ML estimates for known or invented materials (not simulated directly)

ML-r²SCAN+rVV10 run on orthorhombic GeSe (100) with an orthorhombic LaGaO3 (001) overlayer finished: interfacial dipole energy = -0.55 eV
ML-r²SCAN+rVV10 run on monoclinic SrSiO3 (10-1) with a hexagonal SrAgP (10-10) overlayer finished: interfacial dipole energy = 0.33 eV
ML-r²SCAN+rVV10 run on zinc-blende AlSb (110) with a tetragonal Zr5Te4 (100) overlayer finished: interfacial dipole energy = -0.87 eV
ML-r²SCAN+rVV10 run on orthorhombic SrZnO2 (100) with a rhombohedral Zr3O (0001) overlayer finished: interfacial dipole energy = 2.01 eV
ML-r²SCAN+rVV10 run on fluorite-type HgF2 (111) with an orthorhombic BaCO3 (001) overlayer finished: interfacial dipole energy = -1.68 eV
ML-r²SCAN+rVV10 run on cubic Si (100) with a cubic VH2 (110) overlayer finished: interfacial dipole energy = -1.04 eV
ML-r²SCAN+rVV10 run on cubic InSb (111)A with a monoclinic NbSe3 (10-1) overlayer finished: interfacial dipole energy = 0.71 eV
ML-r²SCAN+rVV10 run on monoclinic Nb2O5 (001) with a monoclinic As2Te3 (001) overlayer finished: interfacial dipole energy = -0.35 eV
ML-r²SCAN+rVV10 run on cubic C (100) with a trigonal Ni2In3 (0001) overlayer, lattice match 4 finished: interfacial dipole energy = -1.93 eV
ML-r²SCAN+rVV10 run on orthorhombic SrHfO3 (101) with a tetragonal CuGaS2 (101) overlayer, lattice match 2 finished: interfacial dipole energy = 1.24 eV
ML-r²SCAN+rVV10 run on Cmcm Gd3NbO7(111) on Cm AlGa3N4(010) [wurtzite (11-20)] finished: interfacial dipole energy = -0.48 eV
ML-r²SCAN+rVV10 run on monoclinic AlNbO4 (20-1) with a monoclinic Ba3As14 (011) overlayer finished: interfacial dipole energy = -0.08 eV